Within ML-r2SCAN+rVV10, tetragonal MnAlCd2CuSe5 (#82) (temperature: 300 K) is found to have a lattice contribution to thermal conductivity in the isotopically pure limit of 4 W/m·K.
Within ML-r2SCAN, monoclinic Na2CdF4 (#14) (temperature: 300 K) is found to have a lattice contribution to thermal conductivity in the isotopically pure limit of 1.7 W/m·K.
triclinic In4SnBi3Sb3Te7 (#2) (temperature: 300) was studied in ML-r2SCAN+rVV10, where its average LTC at 300 K excluding isotope scattering, from r2SCAN Boltzmann transport calculations equals 0.9 W/m·K.
orthorhombic Ba3AsN (#62) (temperature: 300 K) was studied in ML-r2SCAN+rVV10, where its lattice contribution to thermal conductivity in the isotopically pure limit equals 0.9 W/m·K.
Y7Ni8AlF40 (P2) (at 300 K) was studied in ML-r2SCAN+U+rVV10, where its lattice contribution to thermal conductivity in the isotopically pure limit equals 2.7 W/m·K.
Within ML-r2SCAN, tetragonal AcVO4 (#141) (temperature: 300 K) is found to have a lattice contribution to thermal conductivity in the isotopically pure limit of 7 W/m·K.
trigonal HgMgSeS (#156) (temperature: 300 K) was studied in ML-r2SCAN, where its lattice contribution to thermal conductivity in the isotopically pure limit equals 2.2 W/m·K.
tetragonal In7GaGe4Te4 (#122) was studied in ML-r2SCAN+rVV10, where its average LTC at 300 K excluding isotope scattering, from r2SCAN Boltzmann transport calculations equals 5 W/m·K.
orthorhombic Ca4SiTe2 (#62) was studied in ML-r2SCAN+rVV10, where its average LTC at 300 K excluding isotope scattering, from r2SCAN Boltzmann transport calculations equals 1.5 W/m·K.
tetragonal V2O5 (#115) (temperature: 300 K) was studied in ML-r2SCAN, where its lattice contribution to thermal conductivity in the isotopically pure limit equals 5 W/m·K.
orthorhombic SiBCP (#25) (temperature: 300 K) was studied in ML-r2SCAN, where its lattice contribution to thermal conductivity in the isotopically pure limit equals 261 W/m·K.
orthorhombic SrCd7Te16 (#33) (temperature: 300) was studied in ML-r2SCAN+rVV10, where its average LTC at 300 K excluding isotope scattering, from r2SCAN Boltzmann transport calculations equals 0.5 W/m·K.
cubic Na3La3Te2O12 (#230) (temperature: 300) was studied in ML-r2SCAN, where its average LTC at 300 K excluding isotope scattering, from r2SCAN Boltzmann transport calculations equals 3.2 W/m·K.
trigonal NiAs2O6 (#162) (temperature: 300 K) was studied in ML-r2SCAN+U, where its lattice contribution to thermal conductivity in the isotopically pure limit equals 23 W/m·K.
Within ML-r2SCAN, tetragonal ZnGeTeS6 (#102) (temperature: 300) is found to have an average LTC at 300 K excluding isotope scattering, from r2SCAN Boltzmann transport calculations of 2.9 W/m·K.
Within ML-r2SCAN, Mg2OTe (Pmmn) is found to have an average LTC at 300 K excluding isotope scattering, from r2SCAN Boltzmann transport calculations of 5 W/m·K.